Output of a DFT surrogate for known or invented materials (not simulated directly):

Q: What does ML-r²SCAN give for the (101) surface plane of Ti₈Bi intermetallic (space group I4/mmm)?
A: The surface energy σ is 1.68 J m⁻².

Task: estimate the ML-rev-vdW-DF2 result for Cd₄S₃Cl₂ (space group I4̄m2).
Answer: predicted E_g 1.39 eV

Q: What does ML-r²SCAN give for the (010) surface plane of silver indium tungstate (AgInW₂O₈) (space group C2/c) (from the bulk band edges)?
A: The ionisation energy is 6.14 eV.

Task: estimate the ML-r²SCAN result for Zr₅Ge₃Te (space group C2/c).
Answer: modulus of rigidity (G) 72 GPa

Q: What does ML-r²SCAN give for ScTiZn₂ intermetallic (space group Fm3̄m)?
A: The bulk modulus B is 98 GPa.

Task: estimate the ML-r²SCAN result for fluorine in copper at 850 K.
Answer: GB segregation free energy -0.90 eV

Task: estimate the ML-r²SCAN result for melt-quenched amorphous 57.1Ga₂O₃·26.9SnO₂·10.9In₂O₃·5ZnO (remark: a learned potential made the glass).
Answer: low-frequency dielectric constant 12.7

Task: estimate the ML-HSE06 + SOC result for In0.5625Ga0.4375As0.9375P0.0625/In0.9375Ga0.0625As0.5P0.5 on InP(001) (remark: this method failed a lab check).
Answer: valence-band edge of In₀.₅₆₂₅Ga₀.₄₃₇₅As₀.₉₃₇₅P₀.₀₆₂₅ above that of In₀.₉₃₇₅Ga₀.₀₆₂₅As₀.₅P₀.₅ 0.13 eV

Task: estimate the ML-r2SCAN+rVV10 result for amorphous Si48Ti46Ta6 oxide (remark: a learned potential made the glass).
Answer: gravimetric density 3.17 g cm⁻³

Q: What does ML-r2SCAN+rVV10 give for the (210) surface plane of RbLiZrS₃ (rubidium lithium zirconium sulfide) (space group P2₁/m)?
A: The ionisation energy is 5.18 eV.

Task: estimate the ML-r²SCAN result for Zn and Si on each other's sites in Zn₂Si₃ (zinc silicide) (space group Pbcn) (charge: 0).
Answer: energy cost of swapping two nearby atoms 0.87 eV

Task: estimate the ML-r2SCAN+rVV10 with HSE06 band edges result for Fm-3m Cs2PbCl6(111) on P-4m2 HgCdTe2(001) [zincblende (100)].
Answer: valence-band edge of Cs₂PbCl₆ above that of HgCdTe₂ -2.40 eV